crystal	space group	method	remark	result
Rh2ZnIn2	P4/mbm	ML-r2SCAN meta-GGA	-	formation energy per atom -0.39 eV atom⁻¹
ErInTeO<sub>6</sub>	P-31c	ML-HSE06 hybrid DFT	-	optical dielectric constant 3.70
orthorhombic CaZrO<sub>3</sub>(010) deposited on rhombohedral CaCN<sub>2</sub>(01-12)	-	ML-r²SCAN+rVV10 with HSE06 band edges	-	valence band offset (CaZrO<sub>3</sub> relative to CaCN<sub>2</sub>) -1.22 eV
amorphous Al35Fe34La31 oxynitride with 41% N	-	ML-r²SCAN+rVV10	a learned potential made the glass	energy of formation ΔE<sub>f</sub> -2.25 eV atom⁻¹